# Learned estimates of DFT results for real and hypothetical materials (not simulated directly)

Mg3YBi2 (P-3m1) | ML-DFT-HSE06 | predicted band gap E_g 0.00 eV